Formula & Symmetry & Theory & Estimated E_gap [eV] \\
\hline
Al₉Ba₂ & #167 & ML-DFT-HSE06 & 0.00 \\
InNb6S8 & P-3 & ML-DFT-HSE06 & 0.00 \\
As₃CaCuO₁₂Ti & #161 & ML-DFT-HSE06 & 2.78 \\
AlLaSi₂ & #156 & ML-DFT-HSE06 & 0.00 \\